Calculated results with some random noise added

Within approximate HSE, the complex formed by a substitutional gallium impurity at the aluminum site and a substitutional hafnium impurity at the aluminum site in alpha-alumina is found to have an E_bind (neutral pair from neutral constituents, energy released on pairing) of 0.23 eV. F on O's site next to a vacancy of Hf in monoclinic HfO2 [P21/c] was studied in approximate HSE (remark: v_Hf(-4) may not be converged), where its E_bind (F_O^1+ + V_Hf^4- ⇌ (F_O–V_Hf)^3-, energy released on pairing) equals 2.08 eV. The complex formed by a substitutional scandium impurity at the gallium site and a substitutional zinc impurity at the gallium site in GaN (gallium nitride) was studied in approximate HSE, where its E_bind (Sc_Ga^0 + Zn_Ga^0 ⇌ (Sc_Ga–Zn_Ga)^0, energy released on pairing) equals -0.17 eV. Within approximate HSE, the complex formed by a substitutional boron impurity at the carbon site and a substitutional nitrogen impurity at the carbon site in 3C-silicon carbide [F-43m] is found to have an E_bind (neutral pair from neutral constituents, energy released on pairing) of 2.31 eV. The complex formed by a substitutional aluminum impurity at the silicon site and an oxygen-site vacancy in low quartz (silica) was studied in approximate HSE, where its E_bind (EF at the CBM, energy released on pairing) equals 0.29 eV.